Estimates from a network trained on simulations for real and hypothetical materials (not first-principles results):

We ran ML-r²SCAN on YAg4Al6 [P-6m2] and found that its imaginary part of the interband dielectric function at 5 eV is 3.84.
We ran ML-r²SCAN on Sr2AuGa4Sn3 [P-4m2] and found that its imaginary part of the interband dielectric function at 5 eV is 5.38.